ML-r²SCAN+rVV10 with HSE06 band edges predicts that ZnAl$_{2}$Te$_{4}$(100) [I-4]/SnO$_{2}$(101) [P4$_{2}$/mnm], fit 4 has a ΔE$_{v}$ (ZnAl$_{2}$Te$_{4}$ relative to SnO$_{2}$) of 2.37 eV. ML-r²SCAN+rVV10 gives ordered Sr$_{1.5}$Ca$_{0.5}$N (C2/m) a bulk elastic modulus of 27.5 GPa. ML-r2SCAN meta-GGA predicts that Mn in hcp Co at 750 K has a free energy of grain boundary segregation of -0.22 eV. ML-r²SCAN+rVV10 gives Rh$_{9}$Ru$_{3}$Fe$_{4}$Ti$_{3}$ (P4/mmm) a bulk elastic modulus of 240 GPa. ML-r²SCAN+rVV10 with HSE06 band edges predicts that TaS$_{2}$(0001) [P6$_{3}$/mmc] on MgI$_{2}$(01-11) [P-3m1], fit 3 (remark: this method failed a lab check) has an electron injection barrier of 3.64 eV. ML-r²SCAN+rVV10 predicts that AlMo7Te16 (P1) has a bulk elastic modulus of 38.3 GPa. ML-r²SCAN+rVV10 predicts that Pr$_{2}$O$_{3}$(0001) [P-3m1]/Ca$_{2}$SnO$_{4}$(010) [Pbam] (remark: this method failed a lab check) has a work of separation of 1.68 J/m^2. ML-r2SCAN meta-GGA gives a CoAl/CdS(0001) stack an interfacial energy per unit area (γ$_{int}$) of 0.78 J/m^2. ML-r2SCAN meta-GGA gives the Fe$_{6}$VTi$_{3}$Ta$_{2}$ (010) surface (Cmmm) a surface energy γ of 2.43 J/m^2. ML-r2SCAN meta-GGA predicts that Mg–La–Si–Sr–O glass (30 at.% Mg, 12.9 at.% La, 1.4 at.% Si, 1.8 at.% Sr and 53.9 at.% O) (remark: a learned potential made the glass) has a predicted E$_{g}$ (with band tails) of 3.62 eV. ML-r²SCAN+U+rVV10 gives the (121) surface of MgInMoO4 (Imma) a VBM depth below vacuum of 4.52 eV. ML-HSE06 + spin-orbit coupling predicts that InAs/InAs0.4375P0.5625 on CdS0.125Se0.875(110) (remark: this method failed a lab check) has a ΔE$_{c}$ (InAs$_{0.4375}$P$_{0.5625}$ relative to InAs) of 0.16 eV. ML-HSE06 hybrid DFT gives BeBiS$_{2}$ (C2/m) a predicted VBM–CBM gap of 0.00 eV. ML-r²SCAN+rVV10 predicts that Sn(PF6)F (P1) has a m$_{e}$* of 1.36 mₑ. ML-r²SCAN+rVV10 gives HgAg$_{2}$GeTeSe$_{3}$ (Cm) (remark: without LO-TO splitting) a top zone-centre optical mode of 271 1/cm. ML-r²SCAN+rVV10 gives TlKSiSe$_{3}$ (C2/m) (remark: without LO-TO splitting) a top zone-centre optical mode of 469 1/cm.